Surrogate-model predictions

With surrogate HSE06, we obtain for a Ga atom occupying a Ge site paired with Zn replacing a Ge atom in tetragonal GeO2 (remark: shallow levels aren't counted) a position of the -1/-2 level above the VBM of 1.3 eV.
Calculations on the 1NN complex of Ti occupying one Si site with the Sb-on-Si substitution in 4H-SiC with estimated HSE06 (remark: shallow levels aren't counted) yield a CBM-referenced depth of ε(+1/0) of 0.6 eV.
Calculations on the interstitial Mo atom in the +2 charge state in AlAs (zinc-blende) with ML-predicted r2SCAN yield an energy barrier for diffusion (excluding formation) of 1.32 eV.
Calculations on the first-neighbour pair formed by a single Zn atom replacing C and Al at a site normally held by C in diamond with estimated HSE06 yield a binding energy (positive if they attract) (Al_C(0) + Zn_C(+1) → Al_C–Zn_C(+1)) of 3.8 eV.
With estimated HSE06, we obtain for the Re_Ti-Na_i pair in rutile TiO2 [P42/mnm] a binding energy of the pair in charge state 0 of 0.14 eV.
With ML-HSE06, we obtain for the nearest-neighbour pair of one Fe atom in an interstitial position and substitutional Sc on the In site in bixbyite In2O3 [Ia-3] (remark: shallow levels aren't counted) a +3/+2 level, VBM-referenced of 0.86 eV.
Calculations on the first-neighbour pair formed by a single Mo atom replacing Ga and an extra Li atom between lattice sites in β-Ga2O3 [C2/m] with estimated HSE06 (remark: shallow levels aren't counted) yield an energy of the +4/+3 transition below the conduction band bottom of 3.13 eV.
With surrogate HSE06, we obtain for a complex of La substituting for Al and the O vacancy in rhombohedral LaAlO3 [R-3c] a fixed-charge binding energy (q = +4) of 0.64 eV.
With estimated HSE06, we obtain for Be on Sn's site next to K on Sn's site in litharge-type SnO a binding energy (positive if they attract) (Be_Sn(0) + K_Sn(-1) → Be_Sn–K_Sn(-1)) of 0.65 eV.
With ML-predicted HSE06, we obtain for an extra, interstitial hydrogen atom beside germanium on the zinc site in zinc-blende ZnS (remark: shallow levels aren't counted) a +1/-1 level relative to the VBM of 2.51 eV.
With ML-HSE06, we obtain for Ti at a site normally held by Al as a nearest neighbour of a single In atom replacing Al in wurtzite AlN [P63mc] a complex binding energy for total charge +1 of 0.02 eV.
Calculations on interstitial Re with charge +1 in BAs [F-43m] (zinc-blende) with ML-predicted r2SCAN yield a diffusion barrier of 2.28 eV.
With ML-r2SCAN, we obtain for Mn(i) carrying total charge +2 in HfSiO4 (zircon-type) a migration barrier of 0.43 eV.
With ML-predicted HSE06, we obtain for the 1NN complex of an interstitial Cu atom with substitutional Ge on the Zr site in Hf0.5Zr0.5O2 in hafnia's polar orthorhombic form, with Hf and Zr in alternate (001) planes (remark: shallow levels aren't counted) a (+1/-1) level measured from the valence band maximum of 3.94 eV.
With ML-predicted HSE06, we obtain for a vacant zinc site beside boron at a zinc site in zinc-blende ZnSe a binding energy in the neutral charge state of 2.53 eV.
Calculations on N at an interstitial site as a nearest neighbour of Ba occupying one Hf site in monoclinic HfO2 with estimated HSE06 yield a complex binding energy, Ba_Hf(-1) + N_i(+2) → Ba_Hf–N_i(+1) of 1.99 eV.
With ML-HSE06, we obtain for Ag at a site normally held by Zr next to the Zr interstitial in monoclinic ZrO2 [P21/c] a defect-pair binding energy for Ag_Zr(-3) + Zr_i(+1) → Ag_Zr–Zr_i(-2) of 1.67 eV.
Calculations on I(i) carrying total charge -1 in MgO [Fm-3m] (rock-salt) with surrogate r2SCAN yield a long-range migration barrier of 1.67 eV.
With ML-estimated HSE06, we obtain for substitutional F on the O site in the first coordination shell of the Zn-on-Si substitution in alpha-quartz SiO2 a fixed-charge binding energy (q = 0) of 2.76 eV.
Calculations on F on O's site next to Ga on O's site in C-type Y2O3 with estimated HSE06 yield an energy gain upon F_O(+1) + Ga_O(+3) → F_O–Ga_O(+4) of -0.43 eV.
Calculations on vanadium at an interstitial site next to Ni at an interstitial site in Si-I with ML-estimated HSE06 yield an E_bind (Niᵢ⁰ + vanadiumᵢ²⁺ ⇌ (Niᵢ-vanadiumᵢ)²⁺, positive means attraction) of 0.19 eV.
Calculations on the Cd_In-Na_In complex in zinc-blende InP [F-43m] with ML-predicted HSE06 yield an energy lowering upon pairing, Cd_In(-1) + Na_In(-1) → Cd_In–Na_In(-2) of -0.09 eV.
With ML-estimated HSE06, we obtain for mobile interstitial Au carrying total charge +1 in BeO (wurtzite) a kinetic barrier to long-range diffusion of 0.78 eV.
With surrogate r2SCAN, we obtain for C on N moving with a neighbouring V_N in charge state +2 in Si2N2O [Cmc21] (orthorhombic) a migration barrier of 3.91 eV.